AgCrSnSe3 (Cmcm), Sn migration by the interstitial mechanism, charge: 1, path: the easiest; ML-HSE06 on a learned potential's paths; migration energy 0.38 eV
monoclinic W2NiMgO8 (Cm), nickel vacancy hopping, ion charge: 2, path: the easiest; ML-r²SCAN on a learned potential's paths; migration energy 1.76 eV
La2GaGe (R-3m), Ge migration by the interstitial mechanism, path: the easiest; ML-r²SCAN on a learned potential's paths; migration energy 0.59 eV
CaCrO4 (P21/c), Ca migration by the vacancy mechanism, charge: 2, path: the easiest; ML-HSE06 on a learned potential's paths; migration energy 1.53 eV